# Neural-network predictions (not first-principles results)

We ran ML-r2SCAN on Co2Mg30NiSn2 (P-6m2, No. 187) and found that its predicted energy band gap is 0.00 eV.
We ran ML-r2SCAN on Mg2PtAgGe4 (Amm2) and found that its predicted energy band gap is 0.00 eV.
We ran ML-r2SCAN on Co3Nb2 (P4/n, No. 85) and found that its predicted energy band gap is 0.00 eV.
When AlScTe3 (Cmc21, No. 36) is calculated with ML-rev-vdW-DF2, the predicted energy band gap is 0.61 eV.
When CoGaIrTi (Pm, No. 6) is calculated with ML-r2SCAN, the predicted energy band gap is 0.00 eV.
When BeAl2SiP4 (I-42m) is calculated with ML-r2SCAN, the predicted energy band gap is 1.65 eV.
When O12P2PoTiW (P-1, No. 2) is calculated with ML-r2SCAN+U+rVV10, the predicted energy band gap is 2.62 eV.
When AgH7C5O2 (P21/c) is calculated with ML-r2SCAN+rVV10, the predicted energy band gap is 3.11 eV.